Estimates, from a fitted model

Columns: ML-estimated Young's modulus E [GPa]; ML-estimated Debye temperature [K]; ML-estimated incompressibility [GPa]; ML-estimated coefficient of thermal expansion [10⁻⁶/K]; ML-estimated thermal conductivity [W/(m K)]
Ti-Al compound TiAl12 = 113, 461, 81, 18, 30.4
AlS (aluminum sulfide) = 53, 323, 31.9, 12, 11.6
Ti0.3W0.7C (titanium tungsten carbide) = 521, 620, 367, 6.4, 32.6
Ru-Pt compound Ru0.9Pt0.1 = 458, 494, 312, 7.0, 70
Sm2BaSc2O7 = 200, 471, 144, 9, 2.13
Nb5Sn = 151, 283, 170, 9, 10.6
Zr0.94Ge0.06 (zirconium germanide) = 104, 273, 95, 8, 11.0
AuO (gold oxide) = 58, 185, 82, 9, 8.0